Estimates for ideal, clean interfaces

* anti-ThCr2Si2-type Gd₂BiO₂(101) on bcc V(110): ML-predicted r2SCAN+rVV10 work of interfacial separation 2.7 J m⁻²
* Pm-3m TmAu(110) on Fm-3m GeTe(100): ML-predicted r2SCAN+rVV10 (remark: this method failed a lab check: work of separation) work of interfacial separation 1.7 J m⁻²
* K(110) coating on YF₃(001) (β-YF3 type): ML-predicted r2SCAN+rVV10 (remark: this method failed a lab check: a work of adhesion's change between two substrates) work of separation (WoS) 0.6 J m⁻²
* fcc Al(111) on body-centered tetragonal In(001): ML-predicted r2SCAN+rVV10 work of interfacial separation 1.2 J m⁻²
* L10 MnPt(001) on β-YSF(0001): ML-predicted r2SCAN+rVV10 (remark: this method failed a lab check: work of separation) work of interfacial separation 0.8 J m⁻²
* I4/m Ti5Te4(100) on Fm-3m AcH2(110): ML-predicted r2SCAN+rVV10 work of interfacial separation 0.7 J m⁻²
* tetragonal Mo₅Si₃(101) on TiSi₂(010) (Fddd): ML-predicted r2SCAN+rVV10 work of interfacial separation 3.9 J m⁻²
* fcc Ag(111) on thortveitite-type In₂Si₂O₇(110): ML-predicted r2SCAN+rVV10 (remark: this method failed a lab check: work of separation) work of interfacial separation 1 J m⁻²
* rhombohedral Ni₃C(101̄4) on cubic Ta₃Al₂C(100): ML-predicted r2SCAN+rVV10 work of interfacial separation 5.1 J m⁻²
* Fm-3m Al(100) on Pnnm CuSe2(010): ML-predicted r2SCAN+rVV10 work of interfacial separation 1.4 J m⁻²
* cubic SrN₂O₆(100) on trigonal Pr₂O₂S(011̄1): ML-predicted r2SCAN+rVV10 work of interfacial separation 0.5 J m⁻²
* tetragonal Nb₃Si₂(110) on trigonal PtS₂(0001): ML-predicted r2SCAN+rVV10 (remark: this method failed a lab check: work of separation) work of interfacial separation 2.4 J m⁻²
* CsCl-type ThTe(100) on cubic ScPt(111): ML-predicted r2SCAN+rVV10 work of interfacial separation 3.7 J m⁻²
* trigonal InSiTe₃(0001) on rhombohedral Sb₂Te₃(0001): ML-predicted r2SCAN+rVV10 work of interfacial separation 0.3 J m⁻²
* tetragonal Ir₃Si(001) on rhombohedral LiPb(101̄1): ML-predicted r2SCAN+rVV10 work of interfacial separation 2.8 J m⁻²
* Li(110) on LiGaO2(100) (β-NaFeO2 structure): ML-predicted r2SCAN+rVV10 (remark: this method failed a lab check: a work of adhesion's change between two substrates) work of separation (WoS) 2.1 J m⁻²
* tetragonal TiAl(001) on half-Heusler HoNiSb(110): ML-predicted r2SCAN+rVV10 (remark: this method failed a lab check: work of separation) work of interfacial separation 3.1 J m⁻²
* MAX-phase Zr₂InN(101̄0) on fcc Co(111): ML-predicted r2SCAN+rVV10 work of interfacial separation 2.2 J m⁻²
* P4/mmm FePt(001) on I-42d CdSnAs2(100): ML-predicted r2SCAN+rVV10 (remark: this method failed a lab check: work of separation) work of interfacial separation 2.3 J m⁻²
* rhombohedral As(0001) on hexagonal WN(101̄0): ML-predicted r2SCAN+rVV10 work of interfacial separation 0.5 J m⁻²
* cubic Mo₃Si(100) on bcc Mo(110): ML-predicted r2SCAN+rVV10 work of interfacial separation 4.7 J m⁻²
* cubic YIr₂(110) on perovskite NdRhO₃(100): ML-predicted r2SCAN+rVV10 (remark: this method failed a lab check: work of separation) work of interfacial separation 3.8 J m⁻²
* rhombohedral Y₂C(0001) on cubic KHgF₃(100): ML-predicted r2SCAN+rVV10 (remark: this method failed a lab check: work of separation) work of interfacial separation 5.9 J m⁻²
* rutile IrO₂(101) on monoclinic Ba₂ZnO₃(001): ML-predicted r2SCAN+rVV10 (remark: this method failed a lab check: work of separation) work of interfacial separation 1.6 J m⁻²
* Ti(0001) coating on V₂C(110) (ζ-Fe2N type): ML-predicted r2SCAN+rVV10 (remark: this method has passed no lab check, and failed one on pairs that react) work of separation (WoS) 4.9 J m⁻²
* Ag(111) on LaInO3(100) (orthorhombic perovskite structure): ML-predicted r2SCAN+rVV10 (remark: this method failed a lab check: a work of adhesion's change between two substrates) work of separation (WoS) 0.9 J m⁻²
* I-4 Cu2ZnSnSe4(001) on P4/nmm LaOCl(001): ML-predicted r2SCAN+rVV10 work of interfacial separation 0.5 J m⁻²
* cubic Nb₃Sn(110) on fcc Pt(111): ML-predicted r2SCAN+rVV10 work of interfacial separation 6.1 J m⁻²
* tetragonal Ta₄N₅(100) on cubic Ir(110): ML-predicted r2SCAN+rVV10 work of interfacial separation 4 J m⁻²
* Pnma NiSi(011) on Fm-3m CaS(100): ML-predicted r2SCAN+rVV10 (remark: this method failed a lab check: work of separation) work of interfacial separation 0.9 J m⁻²
* cubic Ir(100) on cubic Rb₂Te(111): ML-predicted r2SCAN+rVV10 (remark: this method failed a lab check: work of separation) work of interfacial separation 1.2 J m⁻²
* cubic BeSe(100) on orthorhombic Y₃TaO₇(010): ML-predicted r2SCAN+rVV10 work of interfacial separation 1.5 J m⁻²